{"compound": "BaV8O21", "space_group": "P-1", "system": "(010) surface, from the bulk band edges", "method": "ML-r²SCAN", "VBM depth below vacuum [eV]": 7.7}
{"compound": "Ag3Sb/gallium arsenide (001) metal-semiconductor junction", "method": "ML-r2SCAN with HSE06 band edges", "remark": "this method failed a lab check", "electron barrier height [eV]": 0.8}
{"compound": "tetragonal Bi3Cu6In2H4O30", "space_group": "P4_2/mnm, #136", "method": "ML-HSE06", "predicted energy gap [eV]": 0.1}
{"compound": "P212121 ZnO2H2(010) on Fddd RuGa2(010)", "method": "ML-r2SCAN+rVV10 with HSE06 band edges", "barrier height for holes going from the film to the substrate [eV]": -3.8}
{"compound": "trigonal boron arsenate", "space_group": "P3c1, #158", "method": "ML-r2SCAN+rVV10", "orientation-averaged linear expansion coefficient α(300 K) [10⁻⁶/K]": 6}
{"compound": "trigonal Ga7InMn40Ta16B14P2", "space_group": "P3, #143", "method": "ML-r²SCAN", "formation enthalpy [eV per atom]": -0.3}
{"compound": "Ba2YSbO6", "space_group": "Fm-3m", "method": "ML-HSE06", "electronic dielectric constant": 3.8}
{"compound": "niobium carbide (100)–monolayer platinum disulfide interface", "method": "ML-r2SCAN+rVV10", "work per unit area to rigidly separate the interface [J/m^2]": 1.1}
{"compound": "rhombohedral TiHfMg2N4", "space_group": "R-3m, #166", "method": "ML-r²SCAN", "predicted energy gap [eV]": 0.9}
{"compound": "amorphous Hf2P2O9 on Ge", "method": "ML-r2SCAN with hybrid band edges", "remark": "a learned potential made the glass; this method failed a lab check", "electron tunneling barrier [eV]": 3.8}
{"compound": "Ni2InRuO6", "space_group": "R3", "system": "(10-11) surface", "method": "an ML model of the study of adsorption in HSE06 (starting from r2SCAN+rVV10's structures)", "CO adsorption energy (HSE06) [eV]": -1.0}
{"compound": "a-B11Co84Ni5", "method": "ML-r²SCAN", "remark": "a learned potential made the glass; the modulus is about 15% above a fully relaxed glass's", "Young's modulus [GPa]": 159}
{"compound": "Ga", "space_group": "Fm-3m", "system": "dilute Pt solute", "method": "ML-r²SCAN", "solution energy relative to the elemental solute [eV]": -1.1}
{"compound": "non-crystalline Ga0.78Zr0.22O1.61", "method": "ML-r2SCAN+rVV10", "remark": "a learned potential made the glass", "ΔE_f [eV per atom]": -2.4}
{"compound": "(001)-oriented tetragonal AuTi2N surface", "space_group": "P4/nmm, #129", "method": "ML-r²SCAN", "WF [eV]": 4.5}
{"compound": "Ga2AsP channel with an a-Ca0.7Sc0.3O1.15 dielectric", "method": "ML-r2SCAN with hybrid band edges", "remark": "a learned potential made the glass; this method failed a lab check", "electron tunneling barrier [eV]": 1.3}